amorphous Ta₂Hf₂O₉/gallium nitride
functional: ML-r2SCAN with hybrid band edges
remark: a learned potential made the glass; this method failed a lab check
conduction band offset ΔE_c (positive if lower in the semiconductor): 1.53 eV

Hf₃P₄ [#220], 300 K
functional: ML-r²SCAN
lattice contribution to thermal conductivity in the isotopically pure limit: 5.9 W/(m·K)

MnZnSn [#216], neutral Zn-site vacancy, Zn-rich growth conditions
functional: ML-r²SCAN
defect formation energy: 0.54 eV

Sr₂NpIn₂Sb₄ [#12]
functional: ML-r2SCAN+rVV10
predicted band-gap energy: 0.00 eV

platinum(100)/1L titanium trisulfide
functional: ML-r2SCAN+rVV10 with HSE06 band edges
remark: this method failed a lab check
n-type barrier height: 0.18 eV

a-Al-Y-Si-O-N (cation ratio Al:Y:Si = 54:27:19, N/(N+O) = 0.32)
functional: ML-r2SCAN+rVV10
remark: a learned potential made the glass
dens.: 3.71 g/cm^3

Ba₂GaF₇ [#15]
functional: ML-r²SCAN
B_0: 53 GPa

N in hcp Co at 600 K
functional: ML-r²SCAN
ΔG_seg at grain boundaries: -0.52 eV

crystalline NbTa/amorphous zirconia interface
functional: ML-r²SCAN
remark: a learned potential made the glass
work of separation W_sep without relaxation: 3.52 J/m^2

K₄GeO₄ [#2], 300 K
functional: ML-r²SCAN
lattice contribution to thermal conductivity in the isotopically pure limit: 1.11 W/(m·K)

a-Ag–Ge–Sb–S (16 at.% Ag, 32 at.% Ge, 20 at.% Sb and 32 at.% S)
functional: ML-r2SCAN with HSE06's shift
remark: a learned potential made the glass; this method failed a lab check
predicted Tauc bandgap E_g: 0.42 eV

TaRu₇ [#187], neutral Ru-site vacancy, Ru-rich growth conditions
functional: ML-r²SCAN
defect formation energy: 2.51 eV